- amorphous Ga0.6Y0.4O1.29N0.14 on monolayer MoS2: ML-r2SCAN with hybrid band edges (remark: a learned potential made the glass; this method failed a lab check) electron injection barrier 1.80 eV